| crystal | space group | case | functional | remark | result |
|---|---|---|---|---|---|
| Y6Ga2Mn | Immm | - | ML-r2SCAN | - | magnetization 0.034 T |
| Ra4As2O | I-42d | - | ML-r2SCAN | - | vibrational free energy at 1000 K -557 meV per atom |
| TaGe(PO4)3 | R3c | - | ML-r2SCAN | - | predicted change in the smallest direct energy gap per unit volumetric strain -5.41 eV |
| YMg5 | P6/mmm | - | ML-r2SCAN | - | modulus of hydrostatic compression 41 GPa |
| Br2NiLaGa | Imm2 | - | ML-r2SCAN | - | characteristic Debye temperature Θ 193 K |
| Sb4FeNi3 | Pmmm | - | ML-r2SCAN | probably metallic, and in good metals electrons carry most of the heat | minimum lattice contribution to the thermal conductivity 0.741 W/m-K |
| Cu7Rh | Fm-3m | - | ML-r2SCAN | - | energy of the lowest plasmon mode 10.3 eV |
| CePtCo | Imma | - | ML-r2SCAN | - | density of states at the Fermi level 1.00 per eV per atom |
| Y4InFeSb6Pt8 | P-4m2 | - | ML-r2SCAN | - | energy of the lowest plasmon mode 14.7 eV |
| TiIn2NiTe2O8 | P2_1/c | - | ML-r²SCAN+U | - | highest zone-center longitudinal optical phonon frequency 795 1/cm |
| In2Sn2O7 | Fd-3m | T/K = 300 | ML-r2SCAN | - | v_median of heat-carrying phonons 3.00 km/s |
| melilite-type Ca2MgGe2O7 | - | - | ML-r2SCAN | - | square of the maximum thickness-mode electromechanical coupling factor 0.08 % |
| Ni5Si | C2/m | - | ML-r2SCAN | - | spin polarization at the Fermi level -54 % |
| CsRb3LiAlTlSb3 | P1 | - | ML-HSE06 | - | predicted electronic band gap Eg with SOC included 1.15 eV |
| C9H11FO3S | P2_1/m | - | ML-r²SCAN+rVV10 | - | predicted band gap volume deformation potential 1.03 eV |
| KSrBe2(BO3)2F | P-31c | - | ML-HSE06 | - | predicted minimum direct energy gap 6.90 eV |
| Ba6Sr3Zn | P2_1/m | - | ML-r2SCAN | - | elastic stiffness constant C12 5 GPa |
| Fm-3m Cu(100) on Pbcm PbO(100) | - | - | ML-r²SCAN+rVV10 with HSE06 band edges | this method failed a lab check | Schottky barrier height for holes 2.17 eV |
| SnPb3O8 | Cm | - | ML-r²SCAN+U | - | slope of Eg versus pressure 32 meV/GPa |
| C6H8Be2F6N4 | C2/c | - | ML-r²SCAN+rVV10 | - | Poisson's ratio (μ) 0.299 |
| Rb2Be2MoWO7 | P21 | - | ML-r2SCAN | - | atomization energy per atom 5.60 eV atom⁻¹ |
| CsMgVS4 | P2_1/m | - | ML-r²SCAN + spin-orbit coupling | - | CB spin-splitting coefficient α 0.0000 eV Å |
| Na8As2Te | Immm | - | ML-r²SCAN+rVV10 shifted to the HSE06 gap | - | photon energy hν at the 10 per micron onset of direct absorption 2.47 eV |
| TaAl4Au3 | C2/m | - | ML-r2SCAN | - | smallest eigenvalue of the unscreened plasma frequency tensor 3.57 eV |